Machine-learning estimates, not calculations

| formula | functional | remark | ideal work of separation [J m-2] |
|---|---|---|---|
| cubic Rh₂P(110)/tetragonal NbIr(100) stack | estimated r2SCAN+rVV10 | - | 4.6 |
| Tl(0001)/La₂SiO₅(100) interface | estimated r2SCAN+rVV10 | this method failed a lab check: a work of adhesion's change between two substrates | 0.59 |
| cubic ScPt₃(100)/cubic TbN(100) stack | estimated r2SCAN+rVV10 | this method failed a lab check: work of separation | 2.39 |
| P42/nmc HfO2(001) on Fm-3m Cs2PbCl6(110) | estimated r2SCAN+rVV10 | - | 0.44 |
| P-4m2 InGaAs2(100) [zincblende (110)] on Fd-3m CoCr2O4(110) | estimated r2SCAN+rVV10 | - | 1.34 |
| trigonal HfS₂(0001)/orthorhombic PtO₂(110) stack | estimated r2SCAN+rVV10 | - | 0.37 |
| Pt(001)/Bi₂O₃(010) interface | estimated r2SCAN+rVV10 | this method failed a lab check: a work of adhesion's change between two substrates | 1.18 |
| tetragonal CdSnP₂(100)/tetragonal LaOCl(001) stack | estimated r2SCAN+rVV10 | - | 0.42 |
| cubic ZrB₁₂(100)/cubic TlCl(110) stack | estimated r2SCAN+rVV10 | this method failed a lab check: work of separation | 0.74 |
| Ni(111)/InTaO₄(010) interface | estimated r2SCAN+rVV10 | this method failed a lab check: a work of adhesion's change between two substrates | 1.75 |
| Pmmn Ag3Sn(001) on Pnma TiB(101) | estimated r2SCAN+rVV10 | - | 3.09 |
| cubic ThTe(111)/tetragonal TiAl₃(101) stack | estimated r2SCAN+rVV10 | - | 2.74 |
| cubic ThTe(100)/cubic Ag(100) stack | estimated r2SCAN+rVV10 | - | 2.53 |
| trigonal SiTe₂(0001)/rhombohedral Ga₂O₃(0001) stack | estimated r2SCAN+rVV10 | this method failed a lab check: work of separation | 0.38 |
| tetragonal BaTe₂(101)/trigonal Pd₃P₂S₈(0001) stack | estimated r2SCAN+rVV10 | - | 0.45 |
| cubic Ir₂P(110)/monoclinic TiS₃(001) stack | estimated r2SCAN+rVV10 | this method failed a lab check: work of separation | 1.2 |
| tetragonal Fe₂B(001)/SiO₂(100) [I4̄2d] stack | estimated r2SCAN+rVV10 | this method failed a lab check: work of separation | 2.15 |
| Pnma NiGe(101) on P-3m1 AgScSe2(10-10) | estimated r2SCAN+rVV10 | this method failed a lab check: work of separation | 1.48 |
| cubic Mo₃Ge(100)/tetragonal WB(001) stack | estimated r2SCAN+rVV10 | - | 4.04 |
| orthorhombic TaB(010)/hexagonal Tm(101̄0) stack | estimated r2SCAN+rVV10 | - | 3.93 |
| tetragonal Mo₃B₂(110)/cubic Ho₂O₃(110) stack | estimated r2SCAN+rVV10 | this method failed a lab check: work of separation | 2.18 |
| orthorhombic TiSi(210)/tetragonal Nb₄N₅(001) stack | estimated r2SCAN+rVV10 | - | 1.87 |
| cubic TaC(100)/hexagonal WB₂(0001) stack | estimated r2SCAN+rVV10 | - | 4.29 |
| tetragonal ZrSiSe(001)/hexagonal Mg(0001) stack | estimated r2SCAN+rVV10 | - | 0.68 |